Machine-learning estimates, not calculations

When a complex of the carbon interstitial and a germanium vacancy defect (C<sub>i</sub>–Vac<sub>Ge</sub>) in zinc-blende SiGe (F-43m) (an ordered alloy) is calculated with estimated HSE06, the binding energy for (Vac<sub>Ge</sub>-C<sub>i</sub>)<sup>2-</sup> formed from Vac<sub>Ge</sub><sup>2-</sup> + C<sub>i</sub><sup>0</sup> (positive if bound) is 3.04 eV.
We ran ML-predicted HSE06 on K on Mo's site next to W on Mo's site in 2H-MoS2 (P63/mmc) and found that its binding energy for Fermi energy at mid-gap (positive if bound) is 0.16 eV.
We ran estimated HSE06 on a complex of the vanadium interstitial and silver on a lattice site in diamond cubic silicon (Fd-3m) and found that its binding energy for (Ag<sub>Si</sub>-vanadium<sub>i</sub>)<sup>+</sup> formed from Ag<sub>Si</sub><sup>0</sup> + vanadium<sub>i</sub><sup>+</sup> (positive if bound) is 1.37 eV.
We ran estimated HSE06 on vanadium (V, which isn't a vacancy) on Si's site next to interstitial Li in 4H-SiC (P63mc) and found that its binding energy for neutral defects (positive if bound) is 2.3 eV.